Estimated by a model fitted to DFT

PdCu₃(110) [Pm-3m]/CrN(100) [Fm-3m] stack by ML-estimated r2SCAN+rVV10 (remark: this method failed a lab check: work of separation) -> work of separation 2.12 J/m²
VTc(110) [Pm-3m]/BaH₂(001) [Pnma] stack by ML-estimated r2SCAN+rVV10 (remark: this method failed a lab check: work of separation) -> work of separation 1.38 J/m²